Near room temperature, the ML-estimated high-frequency dielectric constant of Bi(LaO₂)₃ is 4.1.

Near room temperature, the ML-estimated high-frequency dielectric constant of TiFeAg₈AsS₁₀ is 8.